Compound & Space group & System & Method & E$_{vac}$ − E$_{VBM}$ [eV] \\
\hline
Ge$_{2}$N (3 3 $\bar{1}$) & Cc, monoclinic & from the bulk band edges & ML-r2SCAN meta-GGA & 4.81 \\
La7YGa8O24 & C2/m & (310) surface, from the bulk band edges & ML-r2SCAN meta-GGA & 6.65 \\
CoTi$_{3}$V$_{2}$(PO$_{4}$)$_{6}$ (1 $\bar{1}$ 0) & P1, triclinic & from the bulk band edges & ML-HSE06 hybrid DFT & 5.98 \\
Cd3Se4 & P-421m & (001) surface, from the bulk band edges & ML-r²SCAN+rVV10 & 5.75 \\
KZn2(HPO4)(PO4) & P-1 & (010) surface, from the bulk band edges & ML-HSE06 hybrid DFT & 7.55 \\
CuP$_{4}$AlTe$_{8}$ (0 0 1) & P$\bar{4}$2m, tetragonal & from the bulk band edges & ML-HSE06 hybrid DFT & 5.20 \\
Ge(OH)$_{2}$Br·2H$_{2}$O (1 1 0) & C2/c, monoclinic & from the bulk band edges & ML-HSE06 hybrid DFT & 7.78 \\
FeIn$_{2}$Te$_{4}$ (7 1 $\bar{2}$) & Cm, monoclinic & from the bulk band edges & ML-r²SCAN+rVV10 & 4.92 \\
Cu2MnGeS4 & Pmn21 & (010) surface, from the bulk band edges & ML-HSE06 hybrid DFT & 5.84 \\
GaAsO$_{4}$ (0 0 1) & C2/m, monoclinic & from the bulk band edges & ML-r2SCAN meta-GGA & 8.42 \\
MnTlF$_{3}$ (1 0 0) & P$\bar{1}$, triclinic & from the bulk band edges & ML-r²SCAN+U+rVV10 & 5.13 \\
Ca$_{2}$Mg$_{2}$As$_{3}$ (3 1 $\bar{1}$) & C2/m, monoclinic & from the bulk band edges & ML-r2SCAN meta-GGA & 3.80 \\